tetragonal Sc2Pd4SnAl3 (P-4m2, tetragonal) was studied in ML-DFT-r2SCAN, where its bulk modulus under hydrostatic loading equals 121 GPa.
Within ML-DFT-r2SCAN, orthorhombic Ca8Pd3Ag2 (Cmmm, orthorhombic) is found to have a bulk modulus under hydrostatic loading of 35 GPa.
Within ML-DFT-r2SCAN, trigonal HfTaTiCrO8 (P-3, trigonal) is found to have a bulk modulus under hydrostatic loading of 200 GPa.
Within ML-DFT-r2SCAN, orthorhombic I2AsO6 (Pnnm, orthorhombic) is found to have a bulk modulus under hydrostatic loading of 34 GPa.
Within ML-DFT-r2SCAN, orthorhombic YAsTe (Pnma, orthorhombic) is found to have a bulk modulus under hydrostatic loading of 69 GPa.
monoclinic NaPO2 (P21/c, monoclinic) was studied in ML-DFT-r2SCAN, where its bulk modulus under hydrostatic loading equals 30 GPa.
Within ML-DFT-r2SCAN, tetragonal AgPd2 (P4/mmm, tetragonal) is found to have a bulk modulus under hydrostatic loading of 150 GPa.
tetragonal Nb3Ga2Ir (P4/mmm, tetragonal) was studied in ML-DFT-r2SCAN, where its bulk modulus under hydrostatic loading equals 196 GPa.
orthorhombic Cl2CuYBa5 (Cmc21, orthorhombic) was studied in ML-DFT-r2SCAN, where its bulk modulus under hydrostatic loading equals 16 GPa.
monoclinic Al39VZn9W2 (Cm, monoclinic) was studied in ML-DFT-r2SCAN, where its bulk modulus under hydrostatic loading equals 95 GPa.
YMg9Al3 (P-1) was studied in ML-DFT-r2SCAN, where its bulk modulus under hydrostatic loading equals 48 GPa.
rhombohedral Ca3In2Sb2As2 (R-3, rhombohedral) was studied in ML-r²SCAN+rVV10, where its bulk modulus under hydrostatic loading equals 43 GPa.
rhombohedral C3H18N3Fe3O9Se3 (R-3, rhombohedral) was studied in ML-r²SCAN+rVV10, where its bulk modulus under hydrostatic loading equals 21 GPa.
Within ML-DFT-r2SCAN, Co3Ga2As2 (Immm) is found to have a bulk modulus under hydrostatic loading of 142 GPa.
trigonal Zn2AgLa3O8 (P32, trigonal) was studied in ML-r²SCAN+U, where its bulk modulus under hydrostatic loading equals 126 GPa.
Within ML-DFT-r2SCAN, tetragonal La2SF4 (P42/mnm, tetragonal) is found to have a bulk modulus under hydrostatic loading of 100 GPa.
Ba3Nb4PdS12 (Immm) was studied in ML-r²SCAN+rVV10, where its bulk modulus under hydrostatic loading equals 51 GPa.
tetragonal K12Sr10Sn3Ge2P16 (P4mm, tetragonal) was studied in ML-r²SCAN+rVV10, where its bulk modulus under hydrostatic loading equals 31 GPa.
Within ML-DFT-r2SCAN, tetragonal YAgZnSi2 (I-4m2, tetragonal) is found to have a bulk modulus under hydrostatic loading of 102 GPa.
Within ML-DFT-r2SCAN, rhombohedral Pd4Zn3 (R-3, rhombohedral) is found to have a bulk modulus under hydrostatic loading of 164 GPa.
Within ML-r²SCAN+rVV10, orthorhombic LaSe3 (Cmcm, orthorhombic) is found to have a bulk modulus under hydrostatic loading of 48 GPa.
Within ML-r²SCAN+rVV10, C5H6IN3O2 (P-1) is found to have a bulk modulus under hydrostatic loading of 11 GPa.
Ba2Sn7Al (P-4m2) was studied in ML-DFT-r2SCAN, where its bulk modulus under hydrostatic loading equals 41 GPa.
Within ML-DFT-r2SCAN, Y3Zn2Fe20N5 (C2/m) is found to have a bulk modulus under hydrostatic loading of 152 GPa.